# Estimates from a network trained on simulations for possibly hypothetical materials (not simulated directly)

crystal  space group  method  result
Ag<sub>6</sub>CuF<sub>8</sub>  C2/m  ML-r²SCAN shifted to the HSE06 gap  ideal solar cell efficiency for a 0.5 μm thick absorber with direct absorption only 6 %
Y<sub>10</sub>Sc<sub>5</sub>InNi<sub>4</sub>Sn<sub>8</sub>  P4/mmm  ML-DFT (r2SCAN)  average sound velocity 3.1 km s⁻¹
N<sub>14</sub>H<sub>8</sub>O<sub>4</sub>  P2<sub>1</sub>/c  ML-r²SCAN+rVV10 shifted to the HSE06 gap  long-wavelength refractive index 1.7
Ca<sub>2</sub>YSc<sub>9</sub>  R-3m  ML-DFT (r2SCAN)  smallest principal value of unscreened ħω_p 1.3 eV
RbPtIO<sub>6</sub>  P312  ML-DFT (r2SCAN)  vibrational free energy at 50 K 69 meV per atom
Ca<sub>2</sub>IrCu  Amm2  ML-DFT (r2SCAN)  total DOS at the Fermi energy 0.32 per eV per atom
C<sub>13</sub>H<sub>19</sub>ClO<sub>3</sub>  P2<sub>1</sub>  ML-r²SCAN + spin-orbit coupling  energy separation of the spin-split valence bands 0.0 meV
Mo<sub>2</sub>Co<sub>3</sub>Ni<sub>3</sub>  Pmmm  ML-DFT (r2SCAN)  energy width ΔE of the hyperbolic window 0.00 eV
Sc4Pd2N3  C2/m  ML-DFT (r2SCAN)  atomisation energy per atom 5.8 eV per atom
Ti<sub>19</sub>H<sub>20</sub>O<sub>4</sub>  Pm  ML-r²SCAN+rVV10  ρ 4.4 g/cm3
K<sub>2</sub>BaAuBO<sub>3</sub>(0001) surface  P6<sub>3</sub>/mmc  ML-DFT (r2SCAN)  predicted E<sub>g</sub>,surf 1.5 eV
Cs<sub>2</sub>PtSe<sub>2</sub>  Immm  ML-r²SCAN+rVV10  SOC-corrected cohesive energy 3.6 eV per atom
CaAgSi<sub>2</sub>  P2<sub>1</sub>/m  ML-DFT (r2SCAN)  bulk modulus under hydrostatic loading 74 GPa
Y2HfTa2Ga2Ru  P-42m  ML-DFT (r2SCAN)  interband part of Im ε(ω) at a photon energy of 1.5 eV 28
Sr<sub>2</sub>Cu<sub>2</sub>Al<sub>3</sub>  C2/m  ML-DFT (r2SCAN)  Fermi-surface rms average of v<sub>F</sub> 5.9 ×10⁵ m/s
Zn<sub>2</sub>PdPt  P4/mmm  ML-DFT (r2SCAN)  net magnetic moment μ 0.00 μB per atom